# Learned estimates of DFT results for known or invented materials (not calculations)

Formula, Symmetry, Functional, Result
Co7Ni9, "Pm-3m, cubic", ML-r²SCAN, N(EF) 0.9 per eV per atom
MgBeSe2, "Pna2_1, orthorhombic", ML-r²SCAN+rVV10, density of states effective mass of holes 1.7 m₀